All results below come from a machine-learned surrogate that estimates what the named method would give; none is a calculation or measurement. Some random noise has been added.

Going by ML-predicted HSE06, the defect-pair binding energy (all species neutral, positive for attraction) for Te occupying one C site and an interstitial Mn atom on neighbouring sites in SiC (F-43m) should be 0.1 eV.
[ML-predicted r2SCAN+rVV10] The separation energy per unit area (after relaxation, impurity kept on the side that minimizes the energy) for V(110) in contact with lithium niobate-type LiTaO3(10-10) across an interface containing 9.2e14 atoms/cm² of Mn (remark: this method failed a lab check: a work of adhesion's change between two substrates) is 1.9 J/m2.
With the ML-predicted HSE06 functional, the defect-pair binding energy (all species neutral, positive for attraction) for the B interstitial directly beside the S_i defect in Ge (Fd-3m) works out to 1.2 eV.
Estimated bulk-to-interface segregation energy for the C_i defect at the interface of LaCu2 on SiGe(001) (remark: an idealized interface) (ML-predicted r2SCAN): -2.8 eV.
Based on ML-predicted HSE06, the pair dissociation energy (energy needed to split the neutral pair into isolated neutral defects) for the first-neighbour pair formed by an extra Cr atom between lattice sites and substitutional La on the Ge site in rutile GeO2 is estimated at 4.1 eV.
This section concerns the Ni(001)/Pd-ended delafossite-type PdCoO2(0001) stack with 6.3 C atoms per square nanometre between the layers (remark: this method has passed no lab check, and failed one on pairs that react), whose relaxed work of adhesion in ML-predicted r2SCAN+rVV10 is 4.6 J/m².
In this work, the dopant segregation energy for the Se-on-Si substitution located at the Si(111)/Yb boundary (remark: an idealized interface) at the ML-predicted r2SCAN level is about -1.5 eV.
If ML-predicted r2SCAN+rVV10 is used for the Cr(110)/La2O3(0001) (A-type sesquioxide structure) junction incorporating B at a dose of 3.7e14 cm^-2 (remark: this method failed a lab check: a work of adhesion's change between two substrates), the resulting work of separation (relaxed, with the impurity staying on whichever surface gives the lower energy) is 2.1 J/m².
In the ML-predicted HSE06 description of an extra Al atom between lattice sites attached to a vacancy decorated with two As on adjacent substitutional sites in Ge (remark: all defects neutral), the interstitial trapping energy is about 4.79 eV.
With ML-predicted r2SCAN, the interfacial work of separation for W(110) in contact with SiO2(0001) (quartz structure) across an interface containing Cl at a coverage of 1/4 ML (remark: not checked against measurements) is 0.03 J/m².
System: Pt(111) on WO3(001) (monoclinic tungsten trioxide structure) with 6.5 atoms of N per square nanometre between them (remark: not checked against measurements); functional: ML-predicted r2SCAN; work of separation (relaxed, with the impurity staying on whichever surface gives the lower energy): 0.16 J/m2.
We consider the Sn(100)-on-V-ended cubic perovskite-type SrVO3(001) interface carrying 2.7 atoms of C per square nanometre (remark: not checked against measurements), for which the ML-predicted r2SCAN relaxed work of separation (impurity left on the energetically preferred surface) is 0.4 J/m2.
If ML-predicted r2SCAN is used for an extra Al atom between lattice sites where Ru meets Ge(111) (remark: an idealized interface), the resulting segregation energy (energy change on moving the dopant from inside the semiconductor to its most stable interface site) is -2.79 eV.
